Estimated by a model fitted to DFT

crystal & functional & remark & work of separation [J/m²] \\
\hline
I41/amd Sn(101) on R-3c Zr3O(10-11) & ML-r2SCAN+rVV10 & - & 2.7 \\
film of LaSn$_{3}$ (110) on Cu$_{2}$ZnSiTe$_{4}$ (110) & ML-r2SCAN+rVV10 & this method failed a lab check: work of separation & 1.06 \\
film of TaSe$_{3}$ (001) on Na$_{2}$O (111) & ML-r2SCAN+rVV10 & this method failed a lab check: work of separation & 0.47 \\
film of Ca$_{2}$Sn (001) on BaCu$_{4}$S$_{3}$ (010) & ML-r2SCAN+rVV10 & - & 1 \\
film of Ti$_{3}$AlN (100) on tetragonal HfO$_{2}$ (001) & ML-r2SCAN+rVV10 & this method failed a lab check: work of separation & 1.91 \\
film of Ti (10$\bar{1}$0) on Ba$_{2}$HfS$_{4}$ (001) & ML-r2SCAN+rVV10 & this method failed a lab check: work of separation & 1.55 \\
film of Pr (0001) on Sr$_{4}$As$_{2}$O (001) & ML-r2SCAN+rVV10 & this method failed a lab check: work of separation & 0.95 \\
film of Gd$_{2}$BiO$_{2}$ (101) on Cr$_{2}$O$_{3}$ (01$\bar{1}$2) & ML-r2SCAN+rVV10 & this method failed a lab check: work of separation & 1.86 \\
film of Ta$_{2}$Se (001) on InSb (100) & ML-r2SCAN+rVV10 & this method failed a lab check: work of separation & 0.4 \\
film of Cu$_{3}$Al (100) on CuSe$_{2}$ (010) & ML-r2SCAN+rVV10 & - & 1.21 \\
Pnma Pt2Ge3(001) on P6/mmm NbB2(11-20) & ML-r2SCAN+rVV10 & - & 2.79 \\
film of Co$_{2}$FeAl (100) on LaSF (001) & ML-r2SCAN+rVV10 & this method failed a lab check: work of separation & 2.64 \\
film of TiSi$_{2}$ (111) [Fddd] on Bi$_{2}$Al$_{4}$O$_{9}$ (010) & ML-r2SCAN+rVV10 & this method failed a lab check: work of separation & 0.71 \\
Pm-3m Sr3BiN(110) on P43212 ZnP2(001) & ML-r2SCAN+rVV10 & - & 0.96 \\
film of Pt$_{2}$B (0001) on LaPd$_{3}$ (110) & ML-r2SCAN+rVV10 & - & 3.38 \\
film of tetragonal MoO$_{2}$ (101) on AlGa$_{3}$N$_{4}$ (010) [wurtzite (11-20)] & ML-r2SCAN+rVV10 & this method failed a lab check: work of separation & 2.71 \\
film of Ba$_{2}$NF (01$\bar{1}$2) on RuGa$_{2}$ (001) & ML-r2SCAN+rVV10 & - & 0.78 \\
film of Cu (110) on PtAl (110) & ML-r2SCAN+rVV10 & - & 3.51 \\
film of Mg (0001) on NbSi$_{2}$ (10$\bar{1}$0) & ML-r2SCAN+rVV10 & - & 1.9 \\
film of TmTl (110) on La$_{3}$TaO$_{7}$ (110) & ML-r2SCAN+rVV10 & this method failed a lab check: work of separation & 1.73 \\
Pm-3m PrMg(110) on C2/m Pt3Si(11-1) & ML-r2SCAN+rVV10 & - & 3.51 \\
film of AlB$_{2}$ (0001) on Ti (10$\bar{1}$0) & ML-r2SCAN+rVV10 & - & 5.94 \\
film of TiB (101) on Cd (0001) & ML-r2SCAN+rVV10 & - & 2.64 \\
film of Li$_{3}$As (10$\bar{1}$0) on Bi$_{2}$Te$_{3}$ (0001) & ML-r2SCAN+rVV10 & - & 0.44 \\
film of CuAl$_{2}$ (211) on SrS (100) & ML-r2SCAN+rVV10 & this method failed a lab check: work of separation & 0.87 \\
film of CoPt (101) on NaHoS$_{2}$ (10$\bar{1}$1) & ML-r2SCAN+rVV10 & this method failed a lab check: work of separation & 1.35 \\
film of ThTe (111) on ZrNi$_{3}$ (0001) & ML-r2SCAN+rVV10 & - & 3.52 \\
Cmcm BaPd(010) on P63/mmc Lu(0001) & ML-r2SCAN+rVV10 & - & 1.69 \\
I4/mcm CuAl2(110) on Fm-3m Na2Se(111) & ML-r2SCAN+rVV10 & this method failed a lab check: work of separation & 0.92 \\
La (111)/YB-ended YB$_{2}$ (11$\bar{2}$1) & ML-r2SCAN+rVV10 & this method has passed no lab check, and failed one on pairs that react & 2.5 \\
Mg (0001)/V$_{2}$C (110) & ML-r2SCAN+rVV10 & this method has passed no lab check, and failed one on pairs that react & 2.41 \\
film of BaZrN$_{2}$ (001) on Ba$_{2}$ZrO$_{4}$ (001) & ML-r2SCAN+rVV10 & - & 1.48 \\